Estimates for ideal, clean interfaces

When a film of InSe (0001) [P6$_{3}$/mmc] on hexagonal MoSe$_{2}$ (0001) is calculated with estimated r²SCAN+rVV10, the work of separation is 0.27 J/m². When Pnma Ni2Si(100) on R-3m NaN3(01-12) is calculated with estimated r²SCAN+rVV10 (remark: this method failed a lab check: work of separation), the work of separation is 1.05 J/m². When a film of orthorhombic TaNi$_{3}$ (001) on hexagonal ZrNi$_{3}$ (10-10) is calculated with estimated r²SCAN+rVV10, the work of separation is 5.41 J/m². When a film of cubic ScB$_{12}$ (110) on orthorhombic ScAlO$_{3}$ (001) is calculated with estimated r²SCAN+rVV10 (remark: this method failed a lab check: work of separation), the work of separation is 3.06 J/m². When a film of orthorhombic NiSi (011) on hexagonal TaB$_{2}$ (0001) is calculated with estimated r²SCAN+rVV10, the work of separation is 4.65 J/m². When a Cd (0001)/thortveitite-structured Y$_{2}$Si$_{2}$O$_{7}$ (111) stack is calculated with estimated r²SCAN+rVV10 (remark: this method failed a lab check: a work of adhesion's change between two substrates), the work of separation is 0.55 J/m². We ran estimated r²SCAN+rVV10 on a film of B2 VTc (100) on tetragonal CrO$_{2}$ (110) and found that its work of separation is 4.76 J/m². When a film of NaCl-type NdTe (100) on cubic LaSn$_{3}$ (100) is calculated with estimated r²SCAN+rVV10, the work of separation is 1.18 J/m².